Surrogate-model predictions

formula  symmetry  system  functional  remark  result
ferroelectric orthorhombic hafnium dioxide  -  C–Na complex (C_O–Na_Hf)  ML-estimated HSE  shallow levels aren't counted  transition level above valence band (0/-1) 3.65 eV
alpha-aluminium oxide  R-3c  C–Cd complex (C_O–Cd_Al)  estimated HSE  -  binding energy (positive if they attract) (C_O(+6) + Cd_Al(-1) → C_O–Cd_Al(+5)) 3.57 eV